Crystal & Symmetry & Case & Theory & Remark & Result \\
\hline
thorium tetraboride (ThB$_4$) & P4/mbm & - & ML-r²SCAN & - & resistivity at 300 K 10 μΩ cm \\
Sn$_2$Hf$_5$(010) & Ibam & - & ML-r²SCAN & - & surface energy 1.5 J/m2 \\
amorphous 52.8SiO$_2$–43.5MgO–3.6Al$_2$O$_3$ (mol%) & - & - & ML-r²SCAN & a learned potential made the glass & predicted gap with tail states 4.3 eV \\
amorphous Hf26Sn26Si25Zn23 oxide & - & - & ML-r²SCAN & a learned potential made the glass & static dielectric constant 12 \\
CaSb$_3$O$_{13}$P$_3$ & P2$_1$/m & - & ML-r²SCAN & - & hole mass 1.8 m_e \\
Au$_3$Ag$_2$Cu$_9$Sr$_6$ & I4/mmm & - & ML-r²SCAN & - & bulk modulus 54 GPa \\
Ag$_6$Cu$_3$Ga$_4$Ho$_2$Sb$_3$ & P3m1 & - & ML-r²SCAN & - & plasma frequency 3.8 eV \\
amorphous Si65P20Zn10La5 oxide & - & - & ML-r2SCAN+rVV10 & a learned potential made the glass & Young's modulus 58 GPa \\
BeCu$_2$SiS$_4$ & I$\bar{4}$2m & Ni-for-Cu substitution, in the growth that favours it most & ML-r2SCAN with HSE06 band edges & further charges may be stable & formation energy with Fermi level in mid gap 0.8 eV \\
potassium triniobate (KNb$_3$O$_8$) & Cmcm & W-for-Nb substitution & ML-r2SCAN with HSE06 band edges & further charges may be stable & transition level above valence band (0/-1) 4.1 eV \\
GaAs/Hg$_{0.0625}$Cd$_{0.9375}$S$_{0.75}$Se$_{0.25}$ heterostructure, coherently strained to (001)-oriented Al$_{0.9375}$Ga$_{0.0625}$As & - & - & ML-HSE06+SOC & this method failed a lab check & hole barrier from the first layer into the second 1.0 eV \\
amorphous 62.1SiO$_2$–18.6Al$_2$O$_3$–13.7MgO–5.6Sc$_2$O$_3$ (mol%) & - & - & ML-r2SCAN with HSE06's shift & a learned potential made the glass; this method failed a lab check & predicted Tauc gap 6.3 eV \\
MgSr$_4$Te$_5$(101) & I4 & from the bulk band edges & ML-HSE06 & - & ionization potential 5.0 eV \\
hexagonal Nb$_2$GaC(0001)/hexagonal BaAgSb(10$\bar{1}$0) interface, coincidence cell 2 & - & - & ML-r2SCAN+rVV10 with HSE06 band edges & this method failed a lab check & electron barrier 0.6 eV \\
YRuO$_2$F$_2$ & R3m & - & ML-HSE06 & - & formation energy -2.7 eV/atom \\
AcB$_3$O$_6$(120) & Ibam & - & an ML model of the study of adsorption in HSE06 (starting from r2SCAN's structures) & - & adsorption energy of OH by HSE06 2.1 eV \\